Machine-learning estimates, not calculations

Compound; Method; Remark; Work of separation [J/m²]
zinc orthostannate (101) (Imma) [spinel (111)] deposited on 6H silicon carbide (0001)B; estimated r2SCAN+rVV10; -; 3.12
Hf3Si2(110) (P4/mbm) deposited on Sr2SnS4(010) (Ama2); estimated r2SCAN+rVV10; this method failed a lab check: work of separation; 3.01